Rough figures, taken from calculations and perturbed at random

Crystal & Symmetry & System & Method & Remark & Result \\
\hline
C & Fd$\bar{3}$m & (Al$_\text{C}$ + P$_\text{C}$) complex & approximate hybrid DFT (HSE06) & - & binding energy E$_b$ (Al$_\text{C}^{-1}$ + P$_\text{C}^{+1}$ ⇌ (Al$_\text{C}$–P$_\text{C}$)$^{0}$, positive = bound) -0.71 eV \\
alpha-Ge & - & (B$_\text{Ge}$ + S$_\text{Ge}$) complex & approximate hybrid DFT (HSE06) & - & binding energy E$_b$ (neutral pair from neutral constituents, positive = bound) 0.67 eV \\
HfO2 & Pca21 & Y on Hf's site next to Y on Hf's site & approximate hybrid DFT (HSE06) & - & binding energy E$_b$ (neutral pair from neutral constituents, positive = bound) 0.36 eV \\
HfZrO4 & Pc & N on O's site next to N on O's site, an ordered alloy & approximate hybrid DFT (HSE06) & - & binding energy E$_b$ (N$_\text{O}^{+1}$ + N$_\text{O}^{+1}$ ⇌ (N$_\text{O}$–N$_\text{O}$)$^{+2}$, positive = bound) 3.08 eV \\
4H-SiC & P63mc & As on Si's site next to interstitial O & approximate hybrid DFT (HSE06) & - & binding energy E$_b$ (neutral pair from neutral constituents, positive = bound) 0.33 eV \\
bixbyite In$_2$O$_3$ & Ia$\bar{3}$ & (Mo$_\text{In}$ + H$_\text{i}$) complex & approximate hybrid DFT (HSE06) & - & binding energy E$_b$ (Fermi energy at mid-gap, positive = bound) -0.72 eV \\
wurtzite GaN & - & (Al$_\text{Ga}$ + Cd$_\text{Ga}$) complex & approximate hybrid DFT (HSE06) & - & binding energy E$_b$ (Fermi energy at the conduction band edge, positive = bound) 0.37 eV \\
diamond cubic Si & - & (As$_\text{Si}$ + Ga$_\text{Si}$) complex & approximate hybrid DFT (HSE06) & - & binding energy E$_b$ (As$_\text{Si}^{+1}$ + Ga$_\text{Si}^{-1}$ ⇌ (As$_\text{Si}$–Ga$_\text{Si}$)$^{0}$, positive = bound) 0.76 eV \\
2H-MoS2 & P63/mmc & vacancy of Mo next to a vacancy of Mo & approximate hybrid DFT (HSE06) & v_Mo–v_Mo can rearrange into a lower defect & binding energy E$_b$ (neutral pair from neutral constituents, positive = bound) 3.8 eV \\
alpha-Al$_2$O$_3$ & - & (La$_\text{Al}$ + v$_\text{O}$) complex & approximate hybrid DFT (HSE06) & - & binding energy E$_b$ (La$_\text{Al}^{0}$ + v$_\text{O}^{+1}$ ⇌ (La$_\text{Al}$–v$_\text{O}$)$^{+1}$, positive = bound) 1.6 eV \\
β-Ga$_2$O$_3$ & C2/m & (Al$_\text{Ga}$ + Hf$_\text{Ga}$) complex & approximate hybrid DFT (HSE06) & - & binding energy E$_b$ (neutral pair from neutral constituents, positive = bound) -0.24 eV \\
cubic Y2O3 & Ia-3 & Zr on Y's site next to interstitial H & approximate hybrid DFT (HSE06) & - & binding energy E$_b$ (Zr$_\text{Y}^{+1}$ + H$_\text{i}^{+1}$ ⇌ (Zr$_\text{Y}$–H$_\text{i}$)$^{+2}$, positive = bound) -0.27 eV \\
sinoite (Si$_2$N$_2$O) & - & (C$_\text{N}$ + C$_\text{N}$) complex & approximate hybrid DFT (HSE06) & - & binding energy E$_b$ (C$_\text{N}^{-1}$ + C$_\text{N}^{-1}$ ⇌ (C$_\text{N}$–C$_\text{N}$)$^{-2}$, positive = bound) -0.99 eV \\
2H-WS$_2$ & P6$_3$/mmc & (Nb$_\text{W}$ + H$_\text{i}$) complex & approximate hybrid DFT (HSE06) & - & binding energy E$_b$ (neutral pair from neutral constituents, positive = bound) 1.94 eV \\
zinc-blende GaSb & F-43m & Te on Sb's site next to a vacancy of Sb & approximate hybrid DFT (HSE06) & Te_Sb–v_Sb(0) can rearrange into a lower defect; the host may rearrange around Te_Sb–v_Sb(0); Te_Sb–v_Sb can rearrange into a lower defect; v_Sb can rearrange into a lower defect & binding energy E$_b$ (Fermi energy at mid-gap, positive = bound) 0.25 eV \\
h-BN & P63/mmc & O on N's site next to interstitial H & approximate hybrid DFT (HSE06) & - & binding energy E$_b$ (neutral pair from neutral constituents, positive = bound) 4.31 eV \\
2H-WSe$_2$ & - & (Cl$_\text{Se}$ + Mo$_\text{W}$) complex & approximate hybrid DFT (HSE06) & - & binding energy E$_b$ (Cl$_\text{Se}^{+1}$ + Mo$_\text{W}^{0}$ ⇌ (Cl$_\text{Se}$–Mo$_\text{W}$)$^{+1}$, positive = bound) -0.33 eV \\
anatase (TiO$_2$) & - & (F$_\text{O}$ + F$_\text{O}$) complex & approximate hybrid DFT (HSE06) & - & binding energy E$_b$ (F$_\text{O}^{+1}$ + F$_\text{O}^{+1}$ ⇌ (F$_\text{O}$–F$_\text{O}$)$^{+2}$, positive = bound) -0.45 eV \\
ZrSiO4 & I41/amd & F on O's site next to interstitial H & approximate hybrid DFT (HSE06) & - & binding energy E$_b$ (Fermi energy at the valence band edge, positive = bound) -0.34 eV \\
α-quartz SiO$_2$ & - & (B$_\text{Si}$ + N$_\text{O}$) complex & approximate hybrid DFT (HSE06) & - & binding energy E$_b$ (B$_\text{Si}^{-1}$ + N$_\text{O}^{-1}$ ⇌ (B$_\text{Si}$–N$_\text{O}$)$^{-2}$, positive = bound) -1.71 eV \\
InGaZnO$_4$ & P2/m & (Hf$_\text{In}$ + Sn$_\text{In}$) complex, ordered arrangement of the alloy atoms & approximate hybrid DFT (HSE06) & - & binding energy E$_b$ (Hf$_\text{In}^{+1}$ + Sn$_\text{In}^{+1}$ ⇌ (Hf$_\text{In}$–Sn$_\text{In}$)$^{+2}$, positive = bound) -0.07 eV \\
CuAu-I ordered InGaAs2 & P-4m2 & C on As's site next to Sn on In's site, an ordered alloy & approximate hybrid DFT (HSE06) & - & binding energy E$_b$ (C$_\text{As}^{-1}$ + Sn$_\text{In}^{+1}$ ⇌ (C$_\text{As}$–Sn$_\text{In}$)$^{0}$, positive = bound) 0.69 eV \\
beta-Si$_3$N$_4$ & - & (C$_\text{Si}$ + v$_\text{Si}$) complex & approximate hybrid DFT (HSE06) & the host may rearrange around C_Si–v_Si(-1); C_Si–v_Si can rearrange into a lower defect; v_Si can rearrange into a lower defect & binding energy E$_b$ (C$_\text{Si}^{0}$ + v$_\text{Si}^{-1}$ ⇌ (C$_\text{Si}$–v$_\text{Si}$)$^{-1}$, positive = bound) 1.66 eV \\
B3 AlAs & - & (Si$_\text{Al}$ + Si$_\text{Al}$) complex & approximate hybrid DFT (HSE06) & - & binding energy E$_b$ (Fermi energy at mid-gap, positive = bound) -0.52 eV \\